At the ML-r2SCAN+rVV10 level, a-HfO₂-La₂O₃-Nb₂O₅-Y₂O₃ (15.3 mol% La₂O₃, 14 mol% Nb₂O₅ and 4 mol% Y₂O₃, balance HfO₂) (remark: a learned potential made the glass) shows a material density of 7.36 g/cc. According to ML-DFT (r2SCAN), Ni₄₀Si₂₈Zr₂₃Al₉ amorphous alloy (remark: a learned potential made the glass) has a material density of 6.41 g/cc. At the ML-r2SCAN+rVV10 level, amorphous Zn47B32Co21 oxide (remark: a learned potential made the glass) shows a material density of 4.48 g/cc. According to ML-r2SCAN+rVV10, amorphous Ga49Zn27In24 oxide (remark: a learned potential made the glass) has a material density of 5.74 g/cc. According to ML-r2SCAN+rVV10, amorphous La83Ti17 oxide (remark: a learned potential made the glass) has a material density of 5.95 g/cc. At the ML-DFT (r2SCAN) level, Al₆₄Ti₂₅Mg₁₁ amorphous alloy (remark: a learned potential made the glass) shows a material density of 3.36 g/cc. According to ML-r2SCAN+rVV10, a-Ge₄₉Se₄₀In₁₁ (remark: a learned potential made the glass) has a material density of 5.15 g/cc. At the ML-r2SCAN+rVV10 level, amorphous Hf43Sc32Al25 oxide (remark: a learned potential made the glass) shows a material density of 6.48 g/cc.